# Output of a DFT surrogate for possibly hypothetical materials (not simulated directly)

## tetragonal GdNaCs₂HF₅ (I4mm, tetragonal)
ML-r²SCAN results
electron band mass: 12.1 m_0

## monoclinic NiLiSrCsH₆ (P2₁, monoclinic)
ML-r²SCAN results
electron band mass: 0.83 m_0

## monoclinic C₁₀H₂₂Cl₄N₂Pt (P2₁/c, monoclinic)
ML-r2SCAN+rVV10 results
electron band mass: 4.7 m_0

## monoclinic CoTl₂TiTe₃S (P2₁, monoclinic)
ML-r2SCAN+rVV10 results
electron band mass: 2.53 m_0

## CsKRb2Na2As2 (P-3m1)
ML-r2SCAN+rVV10 results
electron band mass: 0.164 m_0

## Cd2ClF3 (Cmcm)
ML-r²SCAN results
electron band mass: 0.39 m_0

## orthorhombic Sc₂TlIO₈ (Cmmm, orthorhombic)
ML-r²SCAN results
electron band mass: 0.47 m_0

## SmEuO3 (Pnma)
ML-r2SCAN+U results
electron band mass: 15.0 m_0

## trigonal InHF (P-3c1, trigonal)
ML-r2SCAN+rVV10 results
electron band mass: 0.38 m_0

## monoclinic PaCo₂Rb₂O₆ (Cm, monoclinic)
ML-r2SCAN+U results
electron band mass: 13.0 m_0

## BeMnHfSe4 (R-3)
ML-r²SCAN results
electron band mass: 0.74 m_0

## monoclinic Tb₅O₄F₇ (C2, monoclinic)
ML-r²SCAN results
electron band mass: 1.35 m_0

## hexagonal Ga₂Zn₃N₄ (P6₃/mmc, hexagonal)
ML-r²SCAN results
electron band mass: 0.118 m_0

## tetragonal C₂H₄LiCsO₅ (I4/mmm, tetragonal)
ML-r2SCAN+rVV10 results
electron band mass: 2.54 m_0

## rhombohedral Sr₆CdSnB₆S₁₈ (R-3, rhombohedral)
ML-r²SCAN results
electron band mass: 1.42 m_0

## Tl2NiF5 (P4/mmm)
ML-r2SCAN+U+rVV10 results
electron band mass: 1.44 m_0

## monoclinic Ge₅H₇Br₃N₂O (P2₁/c, monoclinic)
ML-r2SCAN+rVV10 results
electron band mass: 0.93 m_0

## rhombohedral AsP₅Se₉ (R3, rhombohedral)
ML-HSE06 + SOC results
electron band mass: 1.68 m_0

## Sc3InO6 (Cmc21)
ML-r²SCAN results
electron band mass: 0.69 m_0

## Be4InGaP2N8 (Pmn21)
ML-r2SCAN+rVV10 results
electron band mass: 0.48 m_0

## HfVO4 (Pca21)
ML-r2SCAN+U results
electron band mass: 3.6 m_0

## monoclinic Cu₄NbPu₃Cl₁₆ (P2₁, monoclinic)
ML-r2SCAN+U+rVV10 results
electron band mass: 17.0 m_0

## orthorhombic C₁₂H₈V₂O₄Cu (Fdd2, orthorhombic)
ML-r2SCAN+rVV10 results
electron band mass: 12.4 m_0

## monoclinic Zn₂HfGeW₂O₁₂ (P2₁/c, monoclinic)
ML-r2SCAN+rVV10 results
electron band mass: 1.89 m_0